Estimates only: a machine-learned model predicted what each named method would give, and no value below is a calculation or measurement. Some random noise has been added.

For the binding energy (neutral pair relative to its separate neutral parts, positive if bound) for SiGe, ordered as zinc blende (the real alloy is random) containing C on the Si sublattice and the O_i defect as nearest neighbours, the ML-predicted HSE06 value is 0.3 eV.
The short answer is that the ML-predicted r2SCAN dopant segregation energy (best interface site relative to the semiconductor interior, negative if the interface is preferred) for the Y/Si(110) heterointerface hosting substitutional Bi on the Si site (remark: an idealized interface) is -1.7 eV.
Applied to SiGe containing the Cu_i defect and an interstitial Ni atom as nearest neighbours, ML-predicted HSE06 gives the association energy (energy released on pairing, with all species neutral) as about 0.8 eV.
Note on a single B atom replacing Si and a single Au atom replacing Si on neighbouring sites in Si3N4 (remark: all defects neutral): pair binding energy with ML-predicted HSE06 is about 1.55 eV.
Result for the complex formed when an interstitial Pd atom joins a dopant-vacancy complex of composition As2V in silicon (remark: all defects neutral), ML-predicted HSE06 level, incremental interstitial binding energy: about 3.19 eV.
At the ML-predicted r2SCAN level, the film-substrate work of separation (including relaxation, with the impurity remaining on the surface where it is more stable) for In(101) in contact with rock salt-type TiN(110) across an interface containing an amount of O equivalent to 1.19 ML (remark: not checked against measurements) is 1.1 J/m².
Result for a defect pair in Hf0.5Zr0.5O2 in hafnia's polar orthorhombic form, with Hf and Zr in alternate (001) planes with Cr occupying one Zr site next to a vacant Zr site, ML-predicted HSE06 level, neutral binding energy (referenced to the two isolated neutral defects, positive if pairing is favoured): about 2.13 eV.
For the total binding energy (energy released on assembling the neutral cluster from isolated neutral defects) for a single Te3AsV defect in Si, the ML-predicted HSE06 value is 10.2 eV.
Density functional theory with ML-predicted r2SCAN+rVV10 puts the relaxed work of separation for Sn(100) on HfO2(001) (baddeleyite structure) with 0.83 ML of H trapped beneath the film (remark: this method failed a lab check: a work of adhesion's change between two substrates) at about 0.4 J/m².
Next is TiN(001)/TiSi2(111) (C49 structure) with an amount of H equivalent to 0.64 ML between film and substrate (remark: this method has passed no lab check, and failed one on pairs that react), where ML-predicted r2SCAN+rVV10 puts the relaxed separation work at about 0.6 J/m2.
In this work, the segregation energy (best interface site versus semiconductor bulk, negative values favour pile-up) for amorphous Ho2Si2O7 on Si(001) with an extra W atom between lattice sites at the interface (remark: an idealized interface; a learned potential made the glass) at the ML-predicted r2SCAN level is -0.1 eV.
Entry for a single As atom replacing In immediately neighbouring O at an interstitial site in bixbyite In2O3: ML-predicted HSE06 binding energy (energy released when two neutral defects form a neutral pair) = 1.0 eV.
As for interstitial S at the buried interface of amorphous SnO2-covered Si(001) (remark: an idealized interface; a learned potential made the glass), the segregation energy per dopant atom with ML-predicted r2SCAN comes out at -1.89 eV.
With the ML-predicted HSE06 functional, the interstitial trapping energy for a single Pd interstitial held at a dopant-vacancy complex of composition P3V in Si (Fd-3m) (remark: all defects neutral) works out to 3.7 eV.
